# Learned estimates of DFT results

With ML-r2SCAN+rVV10, we obtain for KRb4Cd3SiAg3Te9 in Pmc21, orthorhombic a hole mass of 0.76 m_e.
Calculations on HgTe8Mo2W2Au in Fd-3m with ML-r2SCAN+rVV10 yield a hole mass of 1.53 m_e.
Calculations on Ba2TiS4 in C2/m, monoclinic with ML-r2SCAN meta-GGA yield a hole mass of 1.22 m_e.
With ML-r2SCAN meta-GGA, we obtain for RbBaTaO4 in P4/nmm, tetragonal a hole mass of 3.4 m_e.
With ML-r2SCAN+rVV10, we obtain for C28H18N4O4W4 in P-1, triclinic a hole mass of 10.5 m_e.
Calculations on Rb2LaGaBr6 in R-3, rhombohedral with ML-r2SCAN+rVV10 yield a hole mass of 1.21 m_e.
Calculations on BaCu(SeO4)2 in P-1, triclinic with ML-r2SCAN meta-GGA yield a hole mass of 11.8 m_e.
Calculations on LiBiTe2 in Fdd2 with ML-r2SCAN+rVV10 yield a hole mass of 0.35 m_e.
With ML-r2SCAN meta-GGA, we obtain for NaMoUO6 in P-31c, trigonal a hole mass of 15.8 m_e.
With ML-r2SCAN meta-GGA, we obtain for GeRuO4 in C2/m, monoclinic a hole mass of 2.53 m_e.
With ML-r2SCAN meta-GGA, we obtain for Cs4ZnH18Ru in P21/m, monoclinic a hole mass of 17.9 m_e.
Calculations on CsLuW2O8 in P-3m1, trigonal with ML-r2SCAN meta-GGA yield a hole mass of 4.8 m_e.
With ML-r2SCAN+rVV10, we obtain for MFM-300(In) (C16H8In2O10) a hole mass of 7.1 m_e.
With ML-r2SCAN meta-GGA, we obtain for BaCaMgO3 in Cmcm, orthorhombic a hole mass of 2.22 m_e.
With ML-r2SCAN+rVV10, we obtain for Ce3Y3PtI10 in Ibam, orthorhombic a hole mass of 3.8 m_e.
With ML-r2SCAN+U+rVV10, we obtain for RbBaBr3 in P63/mmc a hole mass of 1.93 m_e.